Predictions of a model fitted to DFT for possibly hypothetical materials (not first-principles results)

| formula | symmetry | system | functional | remark | result |
|---|---|---|---|---|---|
| Hf₃TeO₈ | P2₁/c | Oᵢ, in the growth that favours it most | ML-r2SCAN with HSE06 band edges | further charges may be stable | formation energy with Fermi level in mid gap 1.11 eV |
| CuAlS2 | P-4m2 | Cu on Al's site, in the growth that favours it most | ML-r2SCAN with HSE06 band edges | further charges may be stable | formation energy with Fermi level in mid gap -0.32 eV |
| ordered In₀.₅Ga₀.₅P | I4̄2d | Ge_P | an ML model of the study of a defect (r2SCAN+rVV10, against HSE06's band edges) | further charges may be stable | defect's formation energy in mid-gap, under the growth that favours it 0.61 eV |
| Ba₂Sb₂O₅ | Ccce | Pm_Ba, in the growth that favours it most | ML-r2SCAN with HSE06 band edges | further charges may be stable | formation energy with Fermi level in mid gap 0.47 eV |
| tin dioxide (SnO₂) | P4₂/mnm | Zn_O, in the growth that favours it most | ML-r2SCAN with HSE06 band edges | further charges may be stable | formation energy with Fermi level in mid gap 1.19 eV |
| ordered Mg₀.₅Zn₀.₅S | I4̄2d | Al_Zn, in the growth that favours it most | ML-r2SCAN+rVV10 with HSE06 band edges | further charges may be stable | formation energy with Fermi level in mid gap -0.50 eV |
| BeSe | F-43m | interstitial F | an ML model of the study of a defect (r2SCAN, against HSE06's band edges) | further charges may be stable | defect's formation energy in mid-gap, under the growth that favours it 2.50 eV |
| Cs2Pd3Se4 | Fmmm | Se vacancy | an ML model of the study of a defect (r2SCAN, against HSE06's band edges) | further charges may be stable | defect's formation energy in mid-gap, under the growth that favours it 1.27 eV |
| NaRhGeO₄ | Imma | Nᵢ, in the growth that favours it most | ML-r2SCAN with HSE06 band edges | further charges may be stable | formation energy with Fermi level in mid gap 4.89 eV |
| SrCa2O3 | P-3m1 | interstitial Na | an ML model of the study of a defect (r2SCAN, against HSE06's band edges) | further charges may be stable | defect's formation energy in mid-gap, under the growth that favours it 1.97 eV |
| Nd₃AsSe₃ | R3c | V_Nd, in the growth that favours it most | ML-r2SCAN+rVV10 with HSE06 band edges | further charges may be stable | formation energy with Fermi level in mid gap 1.98 eV |
| Sr2MgWO6 | I4/m | Al on Mg's site, in the growth that favours it most | ML-r2SCAN with HSE06 band edges | further charges may be stable | formation energy with Fermi level in mid gap -1.30 eV |
| SrZnAsF | P4/nmm | As_F, in the growth that favours it most | ML-r2SCAN with HSE06 band edges | further charges may be stable | formation energy with Fermi level in mid gap 3.81 eV |
| RbLiMoO4 | Cc | interstitial F, in the growth that favours it most | ML-r2SCAN with HSE06 band edges | further charges may be stable | formation energy with Fermi level in mid gap 1.49 eV |
| GaAl7O12 | R-3 | Si on Al's site, in the growth that favours it most | ML-r2SCAN with HSE06 band edges | further charges may be stable | formation energy with Fermi level in mid gap 0.92 eV |
| TiSn3O8 | Immm | interstitial H | an ML model of the study of a defect (r2SCAN, against HSE06's band edges, with one trapped carrier's self-interaction removed) | further charges may be stable | defect's formation energy in mid-gap, under the growth that favours it -0.17 eV |
| zinc silicon arsenide (ZnSiAs₂) | I4̄2d | Zn_Si, in the growth that favours it most | ML-r2SCAN with HSE06 band edges | further charges may be stable | formation energy with Fermi level in mid gap 0.05 eV |
| AgInTeS | Cc | V_Te, in the growth that favours it most | ML-r2SCAN with HSE06 band edges | further charges may be stable | formation energy with Fermi level in mid gap 1.64 eV |
| trigonal potassium hexafluorogermanate | - | S_F, in the growth that favours it most | ML-r2SCAN with HSE06 band edges | further charges may be stable | formation energy with Fermi level in mid gap 2.41 eV |
| CaYCuTeSe₂ | Cmcm | F_Se, in the growth that favours it most | ML-r2SCAN+rVV10 with HSE06 band edges | further charges may be stable | formation energy with Fermi level in mid gap 1.93 eV |
| ordered HgGeAs₀.₅P₁.₅ | C2 | W_Hg, in the growth that favours it most | ML-r2SCAN with HSE06 band edges | further charges may be stable | formation energy with Fermi level in mid gap 2.93 eV |
| ZrSn₂O₆ | P3̄1m | Hᵢ | an ML model of the study of a defect (r2SCAN, against HSE06's band edges) | further charges may be stable | defect's formation energy in mid-gap, under the growth that favours it -0.08 eV |
| CaMo₂O₇ | P2₁ | Cl_O, in the growth that favours it most | ML-r2SCAN with HSE06 band edges | further charges may be stable | formation energy with Fermi level in mid gap 0.82 eV |
| Zn3Fe2SiS8 | Aem2 | interstitial Cl | an ML model of the study of a defect (r2SCAN, against HSE06's band edges) | further charges may be stable | defect's formation energy in mid-gap, under the growth that favours it 1.87 eV |